Within ML-r2SCAN+rVV10 with HSE06 band edges, 1L-Bi2Se3/TiS2 (remark: this method failed a lab check) is found to have a Schottky barrier to the conduction band of 0.35 eV.
monolayer α-In2Se3 (tetrahedral In down) on VN(100) was studied in ML-r2SCAN+rVV10 with HSE06 band edges (remark: this method failed a lab check), where its Schottky barrier to the conduction band equals 0.04 eV.
Within ML-r2SCAN+rVV10 with HSE06 band edges, monolayer GaS on Pt(110) (remark: this method failed a lab check) is found to have a Schottky barrier to the conduction band of 1.03 eV.
Within ML-r2SCAN+rVV10 with HSE06 band edges, 1L-PtSe2/Fe (110) (remark: this method failed a lab check) is found to have a Schottky barrier to the conduction band of 1.15 eV.
Within ML-r2SCAN+rVV10 with HSE06 band edges, monolayer MoSi2N4 on Al(110) (remark: this method failed a lab check) is found to have a Schottky barrier to the conduction band of 0.23 eV.
Within ML-r2SCAN+rVV10 with HSE06 band edges, monolayer PbI2 on NbC(100) (remark: this method failed a lab check) is found to have a Schottky barrier to the conduction band of -0.47 eV.
1L-h-BN/Bi (01-12) was studied in ML-r2SCAN+rVV10 with HSE06 band edges (remark: this method failed a lab check), where its Schottky barrier to the conduction band equals 2.90 eV.
1L-Bi2Se3/NiAl (110) was studied in ML-r2SCAN+rVV10 with HSE06 band edges (remark: this method failed a lab check), where its Schottky barrier to the conduction band equals -0.71 eV.
1L-MoSSe (Se side down)/PdTe2 was studied in ML-r2SCAN+rVV10 with HSE06 band edges (remark: this method failed a lab check), where its Schottky barrier to the conduction band equals 1.09 eV.
1L-BiOBr/PtTe was studied in ML-r2SCAN+rVV10 with HSE06 band edges (remark: this method failed a lab check), where its Schottky barrier to the conduction band equals -0.04 eV.
1L-ZrS2/Td-MoTe2 was studied in ML-r2SCAN+rVV10 with HSE06 band edges (remark: this method failed a lab check), where its Schottky barrier to the conduction band equals 0.27 eV.
Within ML-r2SCAN+rVV10 with HSE06 band edges, 1L-GaTe/ZrTe2 (remark: this method failed a lab check) is found to have a Schottky barrier to the conduction band of 1.38 eV.
1L-h-BN/NbC (100) was studied in ML-r2SCAN+rVV10 with HSE06 band edges (remark: this method failed a lab check), where its Schottky barrier to the conduction band equals 2.13 eV.
1L-phosphorene/Cr (110) was studied in ML-r2SCAN+rVV10 with HSE06 band edges (remark: this method failed a lab check), where its Schottky barrier to the conduction band equals 0.63 eV.
Within ML-r2SCAN+rVV10 with HSE06 band edges, monolayer MoSSe (Se side down) on Ni(110) (remark: this method failed a lab check) is found to have a Schottky barrier to the conduction band of 0.90 eV.
1L-MoTe2/Ti (0001) was studied in ML-r2SCAN+rVV10 with HSE06 band edges (remark: this method failed a lab check), where its Schottky barrier to the conduction band equals 0.62 eV.